Surrogate-model predictions

Within ML-r2SCAN+rVV10, a cubic MgPd(111)/fcc Ni(100) junction is found to have a work of interfacial separation of 3.21 J m⁻².